ML-r2SCAN gives triclinic Ca$_4$SiGe$_7$O$_{20}$ (P1) a m$_h$* of 7.4 m₀.